Surrogate-model predictions

With ML-estimated HSE06, we obtain for a complex of the In_Hf substitutional defect and Sn substituting for Hf at nearest-neighbour separation in HfSiO4 (space group I41/amd) (remark: shallow levels aren't counted) a CBM-referenced depth of ε(-1/-3) of 1.75 eV.
Calculations on a nearest-neighbor pair of a Na interstitial and a Ge atom occupying a Ga site in beta-Ga2O3 with ML-estimated HSE06 yield a binding energy (attraction positive) for Ge_Ga(+1) + Na_i(+1) → Ge_Ga–Na_i(+2) of -0.37 eV.
With ML-HSE06, we obtain for the nearest-neighbour pair of Fe substituting for Zr and an extra O atom between lattice sites in monoclinic ZrO2 (remark: shallow levels aren't counted) a depth of the -1/-3 level below the CBM of 2.53 eV.
Calculations on interstitial Nb atoms in charge state +1 in SiC (space group P63mc) (4H) with ML-HSE06 yield a migration barrier of 3.02 eV.
Calculations on the +2 state of Ba on interstitial sites in rutile SnO2 with ML-r2SCAN yield an energy barrier for diffusion (excluding formation) of 1.35 eV.
Calculations on Mn on Al's site next to Mn on Al's site in wurtzite AlN with ML-predicted HSE06 (remark: shallow levels aren't counted) yield a thermodynamic +1/0 level above the valence band of 1.24 eV.
With ML-HSE06, we obtain for Se substituting for C adjacent to the Sn_C substitutional defect in diamond a binding energy of the complex formed via Se_C(+1) + Sn_C(0) → Se_C–Sn_C(+1) of -1.37 eV.
Calculations on the Ga_In-Sr_In pair in bixbyite In2O3 with ML-estimated HSE06 (remark: shallow levels aren't counted) yield a transition level above valence band (+1/0) of 0.45 eV.
With ML-predicted HSE06, we obtain for a complex of Ga in place of one Hf atom and Zn substituting for Hf in HfZrO4 (space group Pc) (an ordered alloy) a charge-neutral pair binding energy of 0.96 eV.
With surrogate HSE06, we obtain for F on As's site next to a vacancy of Ga in CuAu-I ordered InGaAs2 (space group P-4m2) (an ordered alloy) a binding energy (positive if they attract) (F_As(+2) + v_Ga(-2) → F_As–v_Ga(0)) of 2.36 eV.
Calculations on Cr migration by the interstitial mechanism in Al2O3 (space group R-3c) (corundum, charge +1) with ML-estimated HSE06 yield a kinetic barrier to long-range diffusion of 3.23 eV.
With estimated HSE06, we obtain for the Hf_Ga-Ti_Ga complex in wurtzite GaN (remark: shallow levels aren't counted) a +2/+1 charge-state transition energy above the VBM of 2.32 eV.
Calculations on a nearest-neighbor pair of a H interstitial and interstitial Ga in InGaZnO4 (space group P2/m) (an ordered alloy) with ML-HSE06 yield a neutral binding energy of -0.01 eV.
Calculations on a complex of tungsten replacing a hafnium atom and a hafnium atom at an interstitial site in m-HfO2 with ML-HSE06 yield a defect-pair binding energy for W_Hf(0) + Hf_i(+2) → W_Hf–Hf_i(+2) of 1.29 eV.
Calculations on Al on Si's site next to interstitial Cl in silicon with surrogate HSE06 yield a binding energy of the 0 complex of 1 eV.
With ML-predicted r2SCAN, we obtain for interstitially diffusing F in TiC (rock-salt) a rate-limiting migration barrier of 2.93 eV.
With ML-estimated HSE06, we obtain for the W_Al-W_Al complex in rhombohedral perovskite LaAlO3 a complex binding energy for total charge +5 of -0.72 eV.
With ML-HSE06, we obtain for a nearest-neighbor pair of an O vacancy and substitutional Sn on the Si sublattice in α-quartz SiO2 (remark: shallow levels aren't counted) a thermodynamic +2/0 level above the valence band of 2.13 eV.
Calculations on Pt on interstitial sites in the 0 charge state in rock-salt MgO with surrogate r2SCAN yield a long-range migration barrier of 0.86 eV.
With surrogate HSE06, we obtain for a complex of La in place of one Cu atom and a Cl_i interstitial in cuprite Cu2O a binding energy (positive if they attract) (La_Cu(+2) + Cl_i(-1) → La_Cu–Cl_i(+1)) of 1.01 eV.
Calculations on the N_O substitutional defect directly beside a single Ti atom replacing Si in sinoite (Si2N2O) with ML-estimated HSE06 yield a binding energy (positive if they attract) (between neutral defects) of -0.02 eV.
Calculations on Cd migration by the interstitial mechanism in Ge (space group Fd-3m) (diamond-cubic, charge +2) with estimated HSE06 yield a migration barrier of 0.46 eV.
Calculations on the +2 state of interstitial Cr in GaAs (space group F-43m) (zinc-blende) with estimated HSE06 yield a long-range migration barrier of 0.74 eV.
Calculations on substitutional Sb on the Ce sublattice beside C in place of one O atom in fluorite CeO2 with ML-estimated HSE06 yield a neutral binding energy of 1.88 eV.